Machine-learning estimates, not calculations

The first-neighbour pair formed by one Pd atom in place of a host Si atom and Co at an interstitial site in diamond cubic Si (Fd-3m) was studied in ML-predicted HSE06 (remark: shallow levels aren't counted), where its thermodynamic charge transition level (0/-1) from the valence band equals 0.89 eV. Within ML-HSE06, a complex of the Na-on-Ga substitution and Ca on the Ga sublattice at nearest-neighbour separation in zinc-blende GaAs (remark: shallow levels aren't counted) is found to have a transition level above valence band (0/-1) of 0.16 eV. Within ML-predicted HSE06, Sc on Hf's site next to Se on O's site in monoclinic HfO2 (remark: shallow levels aren't counted) is found to have a ε(+3/+1) above the valence band maximum of 1.48 eV. Within ML-predicted HSE06, the Ba_Ce substitutional defect and substitutional Mn on the Ce site on neighbouring sites in cubic CeO2 (remark: shallow levels aren't counted) is found to have a ε(-2/-3) − E_V of 2.1 eV. The 1NN complex of Y at a site normally held by Cd with P occupying one Cd site in sphalerite-type CdTe was studied in ML-predicted HSE06 (remark: shallow levels aren't counted), where its position of the +2/0 level above the VBM equals 1.01 eV. Ta at an Al site paired with a Zn atom occupying an Al site in alpha-Al2O3 was studied in estimated HSE06 (remark: shallow levels aren't counted), where its +1/0 level, VBM-referenced equals 5.18 eV. C on N's site next to Fe on Al's site in wurtzite AlN was studied in surrogate HSE06 (remark: shallow levels aren't counted), where its ε(+4/+1) above the valence band maximum equals 0.56 eV. Substitutional F on the C site as a nearest neighbour of O occupying one C site in 4H-SiC was studied in ML-estimated HSE06 (remark: shallow levels aren't counted), where its thermodynamic +5/+3 level above the valence band equals 0.17 eV. Within ML-estimated HSE06, the Ta_Zr-Ti_Zr complex in monoclinic ZrO2 (remark: shallow levels aren't counted) is found to have a E(-1/-2) − E_VBM of 5.14 eV. The nearest-neighbour pair of a single Sc atom replacing Mo and one F atom in place of a host S atom in bulk 2H-MoS2 was studied in ML-HSE06 (remark: shallow levels aren't counted), where its thermodynamic -1/-2 level above the valence band equals 1.2 eV. Within ML-estimated HSE06, the Lu_La-Mg_Al pair in rhombohedral perovskite LaAlO3 (remark: shallow levels aren't counted) is found to have a ε(+1/0) above the valence band maximum of 0.29 eV. Within ML-HSE06, a complex of phosphorus on the scandium site and interstitial potassium in bixbyite Sc2O3 (remark: shallow levels aren't counted) is found to have a position of the +3/+1 level above the VBM of 3.6 eV.